At the ML-r2SCAN level, cubic lanthanum zirconate in Fd-3m, cubic shows an average LTC at 300 K excluding isotope scattering, from r2SCAN Boltzmann transport calculations of 2.3 W/(m·K).